Machine-learning estimates, not calculations

Calculations on Cr at an interstitial site adjacent to vanadium at an interstitial site in Si-I with ML-predicted HSE yield a binding energy (positive if they attract) (Fermi level at the conduction band's bottom) of 1.11 eV.